Estimates, from a fitted model

For each compound: ML-estimated lattice constant a [ångströms]; ML-estimated bulk modulus B [GPa]; ML-estimated average volume per atom [Å³ per atom]
cubic TlLu (Pm3̄m, cubic): 3.685 63 25.1
cubic Ce₄CsMg (F4̄3m, cubic): 10.81 14.5 42.3
AgAl2Fe2 (I4/mmm): 3.497 112 14.05
ZrNi4Ag (F-43m): 6.98 176 13.34
NaH1.9012Cl0.0588 (I4/mmm): 5.615 19.5 12.14
cubic NaH₀.₉₈F₀.₀₂ (Fm3̄m, cubic): 5.222 20.7 14.25
cubic PZn₃ (Pm3̄m, cubic): 5.200 57 17.99
hexagonal DySn₆Ge₂Mn₄ (P6/mmm, hexagonal): 6.087 80 19.14
tetragonal SmCu₂Si₂ (I4/mmm, tetragonal): 4.034 111 16.07
tetragonal KAgN₂ (P4/mmm, tetragonal): 4.715 25.5 19.64
C6H4Br4.2Cl0.8Mo2Se4 (R-3): 12.53 13.2 20.0
rhombohedral Mg₀.₂₆Fe₀.₇₄CO₃ (R3̄c, rhombohedral): 5.141 116 9.86
trigonal SrMnBe₂Sb₂O₉ (P3̄m1, trigonal): 6.50 140 11.32
tetragonal EuPt₀.₃Rh₁.₇Ge₂ (I4/mmm, tetragonal): 4.672 97 18.30
tetragonal TbPt₄Ga₂ (I4̄c2, tetragonal): 7.06 168 16.92
FInMgSi (P3m1): 3.966 65 18.49